Estimates for ideal, clean interfaces

In(001) with a LaRh2(100) overlayer by ML-predicted r2SCAN+rVV10 → work of separation (WoS) 2.6 J m⁻²
LiF(100) with an YP(100) overlayer by ML-predicted r2SCAN+rVV10 (remark: this method failed a lab check: work of separation) → work of separation (WoS) 0.47 J m⁻²
VB2(10-11) with a NiB(010) overlayer by ML-predicted r2SCAN+rVV10 → work of separation (WoS) 3.06 J m⁻²
YB4(001) with an IrO2(110) overlayer by ML-predicted r2SCAN+rVV10 → work of separation (WoS) 4.86 J m⁻²
Pm-3n V3Sb(110) on Cmcm Al2TiO5(010) by ML-predicted r2SCAN+rVV10 (remark: this method failed a lab check: work of separation) → work of separation (WoS) 2.24 J m⁻²
cubic ZnS(100) with a HfRu(110) overlayer by ML-predicted r2SCAN+rVV10 (remark: this method failed a lab check: work of separation) → work of separation (WoS) 2.31 J m⁻²
Ag2BaS2(0001) with a MgO(100) overlayer by ML-predicted r2SCAN+rVV10 → work of separation (WoS) 0.61 J m⁻²
RbDyO2(10-14) with a NaAlF4(010) overlayer by ML-predicted r2SCAN+rVV10 → work of separation (WoS) 0.73 J m⁻²